ML-r²SCAN predicts that Ho4Pu4Ge12Ru7Rh7 (Amm2) has a Drude plasma energy ħΩ_p of 1.7 eV. ML-r²SCAN predicts that La4Bi2As (P63/m) has a Drude plasma energy ħΩ_p of 1.6 eV. ML-r²SCAN predicts that Lu2HfCo5Si2 (P4/mbm) has a Drude plasma energy ħΩ_p of 2.6 eV. ML-r²SCAN gives Zr4TiZn (Cmmm) a Drude plasma energy ħΩ_p of 2.9 eV. ML-r²SCAN gives La2MgCu4Si3 (P-4m2) a Drude plasma energy ħΩ_p of 4.0 eV. ML-r²SCAN gives YbZr2As3 (Immm) a Drude plasma energy ħΩ_p of 3.2 eV. ML-r²SCAN predicts that Y8Hf4Ta27Co9 (Cmc21) has a Drude plasma energy ħΩ_p of 1.9 eV. ML-r²SCAN gives Zr4TaFe5 (P4/mmm) a Drude plasma energy ħΩ_p of 3.5 eV. ML-r2SCAN+rVV10, from the Fermi surface gives Ti2ReN (P4mm) an average plasma frequency of 3.7 eV. ML-r²SCAN predicts that SrMg3Si4Ni9Pt3 (R-3) has a Drude plasma energy ħΩ_p of 2.9 eV. ML-r²SCAN gives Ba2Pd3GeIn2 (P3m1) a Drude plasma energy ħΩ_p of 4.6 eV. ML-r²SCAN predicts that Ca2Pd2Ga (Immm) has a Drude plasma energy ħΩ_p of 4.7 eV. ML-r²SCAN predicts that La2Pt6InB (I4mm) has a Drude plasma energy ħΩ_p of 3.3 eV. ML-r²SCAN gives Ba7Pt5 (C2/m) an intraband plasma energy at the r2SCAN level of 2.2 eV. ML-r²SCAN gives Y2Ir2Ge (P1) a Drude plasma energy ħΩ_p of 2.3 eV. ML-r²SCAN predicts that Pd7In3 (C2/m) has a Drude plasma energy ħΩ_p of 4.4 eV. ML-r²SCAN predicts that Ca2MnGa2Ag2 (P-3m1) has a Drude plasma energy ħΩ_p of 3.7 eV. ML-r²SCAN gives La8Pd5Pt (P42/mmc) a Drude plasma energy ħΩ_p of 2.4 eV. ML-r²SCAN predicts that MgMnNb3Ga4Cu12 (I4/mcm) has a Drude plasma energy ħΩ_p of 3.0 eV. ML-r²SCAN gives Li8Os2Pt (Immm) a Drude plasma energy ħΩ_p of 4.0 eV. ML-r²SCAN gives PdIr2Zn2B (P4/mmm) a Drude plasma energy ħΩ_p of 4.7 eV. ML-r²SCAN gives Y18Sc6CoRu4Pt3 (P3m1) a Drude plasma energy ħΩ_p of 1.4 eV. ML-r²SCAN gives Nb7Al4Ga7Co19 (P4mm) a Drude plasma energy ħΩ_p of 2.6 eV. ML-r²SCAN predicts that SrNi6Ag6Pd10Au (I4mm) has a Drude plasma energy ħΩ_p of 4.1 eV.